According to ML-DFT (r2SCAN), LaSrLiTeO₆ in Pc has a hole effective mass of 5.0 mₑ. At the ML-DFT (r2SCAN) level, Mn and Si on each other's sites in LaMn2Si2 in I4/mmm (charge: 0) shows a close anti-site pair energy of 2.38 eV. At the ML-DFT (r2SCAN) level, Ti3InC in Pm-3m shows a compression modulus of 156 GPa. At the ML-DFT (r2SCAN) level, TaAs in P6₃/mmc shows an average linear thermal expansion coefficient at 300 K of 7.0 ×10⁻⁶ K⁻¹. At the ML-r2SCAN with hybrid band edges level, the a-Sm₀.₇Ca₀.₃O₁.₃₅/4H-SiC insulator-semiconductor interface (remark: a learned potential made the glass; this method failed a lab check; 4f levels left out) shows a conduction band discontinuity ΔE_c (positive if higher in the insulator) of -0.44 eV. At the ML-r2SCAN+rVV10 level, Ca(111) on a valentinite-type Sb₂O₃(100) substrate (remark: this method failed a lab check) shows a reversible work per unit area to separate the interface into two free surfaces of 0.91 J/m2. At the ML-r2SCAN+rVV10 level, Bi₄Pb₃Pd₃ in Cmcm shows a predicted band-gap energy of 0.00 eV. According to ML-DFT (r2SCAN), ZnAu₃Sr in I4mm has a predicted band-gap energy of 0.00 eV. At the ML-DFT (r2SCAN) level, a ZnGe₂Rh₃Au₂(1 0 0) slab in P4̄2m shows an E_vac − E_F of 4.72 eV. According to ML-r2SCAN with hybrid band edges, amorphous Si0.7Al0.3O1.59N0.18 on GaN (remark: a learned potential made the glass; this method failed a lab check) has a conduction band discontinuity ΔE_c (positive if higher in the insulator) of 3.69 eV. At the ML-r2SCAN+rVV10 level, a Pd₅Te₇(1 1 2̄) slab in C2/m shows an E_vac − E_F of 4.92 eV. According to ML-HSE06 + SOC, GaAs/AlAs0.6875Sb0.3125 on AlAs0.25Sb0.75(110) (remark: this method failed a lab check) has a conduction band discontinuity ΔE_c (positive if higher in the second layer) of 0.99 eV. According to ML-HSE06 + SOC, CdTe/Hg₀.₅₆₂₅Mg₀.₄₃₇₅Te, (001) orientation, at the in-plane lattice constant of Hg₀.₄₃₇₅Zn₀.₅₆₂₅Te (remark: this method failed a lab check) has a conduction band discontinuity ΔE_c (positive if higher in the second layer) of -0.28 eV. According to ML-r2SCAN+rVV10 with HSE06 band edges, the SnO monolayer/Pt₃Sn(111) interface (remark: this method failed a lab check) has an electron Schottky barrier of 1.53 eV. At the ML-DFT (r2SCAN) level, a GaBe₂RhFe₂(1 1 0) slab in P4/mmm shows an E_vac − E_F of 4.73 eV. At the ML-HSE06+D3 level, Lu2HfSnS6 in Pmc21 shows a predicted band-gap energy of 1.53 eV. According to ML-r2SCAN with HSE06 band edges, NbNi₃ in contact with diamond(111) (remark: this method failed a lab check) has an electron Schottky barrier of 4.29 eV. According to ML-DFT (r2SCAN), a-HfO₂ with a largely disordered MoTl overlayer (remark: a learned potential made the glass) has an ideal work of separation with unrelaxed surfaces of 0.85 J/m2. At the ML-HSE06 + SOC level, Zn₀.₈₇₅Mg₀.₁₂₅S₀.₆₈₇₅Se₀.₂₅Te₀.₀₆₂₅/In₀.₁₂₅Al₀.₈₇₅P, (001) orientation, at the in-plane lattice constant of In₀.₃₇₅Al₀.₆₂₅As (remark: this method failed a lab check) shows a valence band discontinuity ΔE_v (positive if higher in the first layer) of -0.29 eV. According to ML-r2SCAN+rVV10, Ac₃Li₃Cs₄Fr₂Br₁₈ in Immm has an electron band mass of 0.57 mₑ. At the ML-r2SCAN+rVV10 level, ReK₂I₄F₂ in C2/m shows a ΔE_f of -1.48 eV atom⁻¹. According to an ML model of a dielectric-dependent hybrid + SOC, Ba0.5Pb0.5ZrO3/Ba0.5Sr0.5ZrO3 on BaSn0.5Ge0.5O3(001) (remark: this method failed a lab check) has a conduction band discontinuity ΔE_c (positive if higher in the second layer) of 0.42 eV. According to ML-DFT (r2SCAN), a neutral missing Al atom in Al₅Rh₃Li₂ in R3̄m (Al-rich growth conditions) has a defect formation enthalpy ΔH_f of 2.12 eV. At the ML-RPBE level, an Al₂₇As₂₅N₂(1̄ 1 1) slab in P1 shows a RPBE-calculated nitrogen adsorption energy ΔE_N* of 0.54 eV.